Estimates, from a fitted model

Columns: ML-estimated Debye temperature [K]; ML-estimated average atomic volume [Å³]
ErBiSTeO | 191, 23
Eu4Co | 127, 38
Mn1.6Fe0.4SiO4 | 516, 11.5
Al1.02Fe0.1668Pd0.6672Cu0.146 | 376, 14.0
P4/mmm CeGa5Co | 343, 17.9
Be$_3$As$_{0.4428}$Sb$_{0.0547}$Bi$_{1.4925}$Te$_{0.01}$ | 264, 17.6
TbZn$_2$W$_2$O | 310, 15.5
NiW | 401, 13.2
Nb$_{0.65}$Fe$_{1.35}$P | 509, 12.3
Li2Pt3Si | 271, 13.7
NbOsB | 450, 12.3
V$_{0.87}$CoSb$_{0.92}$As$_{0.08}$ | 381, 16.2
RbLiCo$_2$Ge$_4$O$_{12}$ | 435, 12.7
Ag$_{0.67}$Se$_2$Pt$_{0.33}$ (No. 164) | 192, 22
LaPt4Sb12 | 218, 25
Ta$_3$In$_7$ | 247, 22